CuSi2P3 in Cc, No. 9, O incorporated on the P sublattice by ML-HSE06 hybrid DFT (remark: further charges may be stable) => (0/-1) thermodynamic transition level above the valence band edge 0.89 eV